compound & space group & system & functional & remark & result \\
\hline
V(110) on LiCl(110) & - & - & ML-r2SCAN+rVV10 with HSE06 band edges & - & electron barrier height 2.52 eV \\
52.4SiO$_{2}$–28.6MgO–10.7Al$_{2}$O$_{3}$–8.3P$_{2}$O$_{5}$ glass (mol%) & - & - & ML-r2SCAN with HSE06's shift & a learned potential made the glass; this method failed a lab check & predicted Tauc optical gap 6.55 eV \\
Ca$_{7}$GeO$_{10}$SZn$_{2}$(110) surface & P4mm & from the bulk band edges & ML-r2SCAN meta-GGA & - & ionization potential (IP) 3.99 eV \\
Sr/InP(110) stack & - & - & ML-r2SCAN meta-GGA & - & interfacial energy σ -2.51 J/m² \\
Ta$_{2}$C(0001) on a Zr$_{3}$GeO$_{8}$(001) substrate & - & - & ML-r2SCAN+rVV10 with HSE06 band edges & this method failed a lab check & electron barrier height 1.31 eV \\
BCP & P$\bar{6}$m2 & - & ML-r2SCAN meta-GGA & - & enthalpy of formation -0.12 eV/atom \\
Cd$_{0.9375}$Mg$_{0.0625}$S$_{0.5}$Te$_{0.5}$/In$_{0.0625}$Al$_{0.6875}$Ga$_{0.25}$Sb heterojunction, pseudomorphic on GaSb(110) & - & - & ML-HSE06 + SOC & this method failed a lab check & band offset VBM(Cd$_{0.9375}$Mg$_{0.0625}$S$_{0.5}$Te$_{0.5}$) − VBM(In$_{0.0625}$Al$_{0.6875}$Ga$_{0.25}$Sb) -1.03 eV \\
InMo$_{4}$Se$_{8}$(110) surface & F$\bar{4}$3m & - & ML-r2SCAN meta-GGA & - & ionization potential (IP) 4.99 eV \\
AlIr$_{4}$SnTi$_{2}$(111) surface & P4/mmm & - & ML-r2SCAN meta-GGA & - & electron work function 4.27 eV \\
Se$_{5}$Te & C2 & substitutional chlorine on the selenium site & ML-r2SCAN+rVV10 with HSE06 band edges & further charges may be stable & (+/0) charge transition level above the VBM 0.63 eV \\
CuGaSe$_{2}$(110) surface & I$\bar{4}$2d & - & ML-r2SCAN+rVV10 & - & ionization potential (IP) 5.27 eV \\
BaAgAu2 & Pmmn & (010) surface & ML-r2SCAN+rVV10 & - & E$_{surf}$ 0.82 J/m² \\
amorphous Zn28Sn26In23Zr23 oxide & - & - & ML-r2SCAN+rVV10 & a learned potential made the glass & density (d) 6.16 g/cm^3 \\
Sc4GeCAs & I4mm & - & ML-r2SCAN meta-GGA & - & modulus of elasticity in shear 62 GPa \\
Mo3Se2S4 & P3m1 & - & ML-r2SCAN+rVV10 & without LO-TO splitting & highest Γ-point phonon frequency 466 1/cm \\
Sb(0001) on TaC(001) & - & - & ML-r2SCAN+rVV10 & this method failed a lab check & separation work 0.72 J/m² \\
Tl3BSe3 & P21/m & Si on B's site & ML-r2SCAN+rVV10 with HSE06 band edges & further charges may be stable & (0/−) charge transition level above the VBM 0.70 eV \\
amorphous Ti57La35Si8 oxynitride with 46% N & - & - & ML-r2SCAN meta-GGA & a learned potential made the glass & static relative permittivity ε$_{r}$ 27.9 \\
Ge$_{0.54}$Y$_{0.34}$Ca$_{0.12}$O$_{0.437}$N$_{0.849}$ glass & - & - & ML-r2SCAN with HSE06's shift & a learned potential made the glass; this method failed a lab check & predicted Tauc optical gap 3.32 eV \\
amorphous Te44Bi21Ti20Pb15 oxide & - & - & ML-r2SCAN+rVV10 & a learned potential made the glass & density (d) 6.38 g/cm^3 \\
amorphous Al76Si17Sr7 oxide & - & - & ML-r2SCAN meta-GGA & a learned potential made the glass & formation energy -3.12 eV/atom \\
MgSc$_{5}$Y$_{3}$Zn$_{6}$ & P4/mmm & - & ML-r2SCAN meta-GGA & - & room-temperature resistivity 55 μΩ-cm \\
LaTaSN2 & Pmc21 & - & ML-r2SCAN meta-GGA & - & modulus of elasticity in shear 72 GPa \\
Cs$_{4}$O$_{4}$Ti & P$\bar{1}$ & - & ML-r2SCAN meta-GGA & - & effective mass of a hole (m*$_{h}$) 8.1 m₀ \\
Au$_{3}$Ba$_{2}$CuSn$_{4}$ & P$\bar{4}$m2 & - & ML-r2SCAN meta-GGA & - & K$_{0}$ 65 GPa \\
Ag$_{4}$P$_{10}$Pb & R3m & - & ML-r2SCAN meta-GGA & - & effective mass of electrons 0.262 m₀ \\
Ti$_{5}$Si$_{3}$/ZnO(000$\bar{1}$) stack & - & - & ML-r2SCAN meta-GGA & - & interfacial energy σ -2.13 J/m² \\
amorphous B76Mg24 oxide & - & - & ML-r2SCAN+rVV10 & a learned potential made the glass & density (d) 2.23 g/cm^3 \\
Ge$_{38}$Se$_{22}$Te$_{40}$ glass & - & - & ML-r2SCAN+rVV10 & a learned potential made the glass & E-modulus 22.3 GPa \\
Nb$_{2}$S$_{6}$SbV & P2/m & - & ML-r2SCAN+rVV10 & - & Drude plasma energy ħΩ_p 1.45 eV \\
As$_{22}$Se$_{34}$Te$_{44}$ glass & - & - & ML-r2SCAN+rVV10 & a learned potential made the glass & E-modulus 16.9 GPa \\
ScB$_{12}$/H-terminated diamond(110) stack & - & - & ML-r2SCAN meta-GGA & - & interfacial energy σ 1.52 J/m² \\